Values estimated by a neural network.

We ran ML-hybrid DFT (HSE06) on NaPWO6 (Cm) and found that its estimated band gap is 4.36 eV.